Estimates, from a fitted model

Columns: ML-estimated formation enthalpy [eV/atom]; ML-estimated Debye temperature [kelvin]
CuGeTe: -0.09, 232
Hg3Al: -0.05, 99.3
VCu2HSe5: -0.38, 201
MgH6SeO7 (Pbca): -1.31, 411
TeS2O9: -1.20, 287
SrMgSi2O6: -3.33, 592
Zn(AlH4)2 (P-3m1): -0.01, 357
La5Sn3: -0.79, 195
AuSi: -0.05, 233
CaAlAsO5: -2.74, 563
Bi4Se5: -0.30, 162
KTmO2 (R-3m): -3.14, 403
Mn7Ru: -0.09, 401
In2Ni: -0.20, 268
Fe13P126: -0.24, 599
CaSm2: -0.03, 168